Machine-learning estimates, not calculations

Fm-3m LuN(100) on F-43m GaN(110) / surrogate r2SCAN+rVV10 / work of separation W<sub>sep</sub>: 1.14 J/m²
R-3c Ti<sub>2</sub>O<sub>3</sub>(11-20)/P6<sub>3</sub>/mmc Ti(10-11) stack / surrogate r2SCAN+rVV10 / work of separation W<sub>sep</sub>: 3.59 J/m²
Au(111) on top of CaO(110) (rock salt structure) / surrogate r2SCAN+rVV10 (remark: this method failed a lab check: a work of adhesion's change between two substrates) / work of separation W<sub>sep</sub>: 1.12 J/m²
Im-3m K(110) on I4/mmm TiGa3(101) / surrogate r2SCAN+rVV10 / work of separation W<sub>sep</sub>: 1.07 J/m²
Sc(0001) on top of Ti-terminated Ti<sub>2</sub>AlC(0001) (211 MAX structure) / surrogate r2SCAN+rVV10 (remark: this method has passed no lab check, and failed one on pairs that react) / work of separation W<sub>sep</sub>: 3.27 J/m²
P63/mmc Zn(0001) on I-42d ZnSnAs2(110) / surrogate r2SCAN+rVV10 (remark: this method failed a lab check: work of separation) / work of separation W<sub>sep</sub>: 0.81 J/m²
I4<sub>1</sub>/a CaMoO<sub>4</sub>(001)/Cmcm Gd<sub>3</sub>NbO<sub>7</sub>(010) stack / surrogate r2SCAN+rVV10 / work of separation W<sub>sep</sub>: 1.35 J/m²
Pm-3m YPd<sub>3</sub>(100)/Immm Li<sub>2</sub>PdO<sub>2</sub>(001) stack / surrogate r2SCAN+rVV10 (remark: this method failed a lab check: work of separation) / work of separation W<sub>sep</sub>: 1.34 J/m²
P6<sub>3</sub>/mmc Ti(0001)/P-31c Ti<sub>6</sub>O(0001) stack / surrogate r2SCAN+rVV10 / work of separation W<sub>sep</sub>: 4.71 J/m²
Pca2<sub>1</sub> HfO<sub>2</sub>(100)/F-43m LiZnN(100) stack / surrogate r2SCAN+rVV10 / work of separation W<sub>sep</sub>: 1 J/m²
P6<sub>3</sub>/mmc Zn(0001)/R-3m RbDyS<sub>2</sub>(10-11) stack / surrogate r2SCAN+rVV10 (remark: this method failed a lab check: work of separation) / work of separation W<sub>sep</sub>: 0.57 J/m²
P42/mnm MgH2(100) on Imma Zn2SnO4(001) [spinel (100)] / surrogate r2SCAN+rVV10 / work of separation W<sub>sep</sub>: 1.82 J/m²